Machine-learning estimates, not calculations

| Formula | Functional | Remark | Work of separation [J/m2] |
|---|---|---|---|
| P-3m1 ZrTe2(0001) on I4/mcm CoSn2(100) | estimated r²SCAN+rVV10 | - | 0.5 |
| Al3Sc(111) on Sr-ended SrVO3(001) (cubic perovskite structure) | estimated r²SCAN+rVV10 | this method has passed no lab check, and failed one on pairs that react | 0.9 |
| Zr (10-11) grown on TiSi (110) | estimated r²SCAN+rVV10 | - | 3.5 |
| DyH2 (110) grown on MgGeN2 (010) | estimated r²SCAN+rVV10 | this method failed a lab check: work of separation | 1.7 |
| monoclinic BiVO4 (11-1) grown on trigonal La2O3 (0001) | estimated r²SCAN+rVV10 | - | 0.7 |
| Fe (100) grown on Al5C3N (0001) | estimated r²SCAN+rVV10 | this method failed a lab check: work of separation | 2.7 |
| V3B4 (001) grown on CaAgAs (10-10) | estimated r²SCAN+rVV10 | this method failed a lab check: work of separation | 2.8 |
| Al (111) grown on LaH2 (111) | estimated r²SCAN+rVV10 | - | 1.5 |
| CoSi (111) grown on ZnO (10-10) | estimated r²SCAN+rVV10 | this method failed a lab check: work of separation | 2.1 |
| IrO2 (100) grown on NdRhO3 (100) | estimated r²SCAN+rVV10 | this method failed a lab check: work of separation | 3.3 |
| P6/mmm ThIr5(0001) on R-3m MoB2(10-14) | estimated r²SCAN+rVV10 | - | 4.4 |
| P63/mmc Hf2S(0001) on Pnma PdSi(101) | estimated r²SCAN+rVV10 | - | 4 |
| LaCuOSe (100) grown on ZnSnF6 (01-12) | estimated r²SCAN+rVV10 | - | 0.6 |
| Ni3N (10-11) grown on Sn (110) | estimated r²SCAN+rVV10 | - | 3.4 |
| DyH2 (111) grown on MnIr (110) | estimated r²SCAN+rVV10 | - | 2.8 |
| BaAgSb (0001) grown on LaSeF (0001) | estimated r²SCAN+rVV10 | - | 0.9 |